Estimates, from a fitted model

For each compound: ML-estimated bulk modulus K [GPa]; ML-estimated thermal conductivity [W m⁻¹ K⁻¹]
V5O8 (C2/m) is 190, 5.5
Na5CaCuO4 is 58, 2.38
Zr2MnB6C3 is 230, 23.2
Na4MgAs2 is 27, 1.88
Sb2MoN6 is 51, 6.3
MnCoO2 is 160, 6.5
LaAl0.3Ni4.7 (P6/mmm) is 140, 24.5
bismuth phosphide is 44, 7.7
Si6O is 90, 11.7
Cu2Os2O7 is 180, 6.2
Mo0.03Pd0.97Se2 is 40, 10.4
AgH is 55, 3.47
Ir(SO4)2 is 35, 5.1
ZnGeSb2 is 57, 7.4
Pr3MnSb0.1Bi4.9 (P63/mcm, no. 193) is 61, 5.3
La4Sc3GaO12 is 160, 3.03
NdRuAs is 120, 7.2
Sb0.15Si0.85 is 78, 13.7
potassium triiodide is 7.3, 0.58
CaN is 65, 5.4
Sc0.48Zr0.52F3.4 is 60, 5.1
Sc6Cr8Ge3O24 is 200, 3.23
La2S2AuO (C2/m, no. 12) is 73, 1.19
Mn2CdO5 (P-1) is 160, 3.69